Estimates for ideal, clean interfaces

We ran ML-r2SCAN+rVV10 on a film of ZrTe (10-10) on ZnO (11-20) (remark: this method failed a lab check: work of separation) and found that its work of separation (WoS) is 0.78 J/m^2.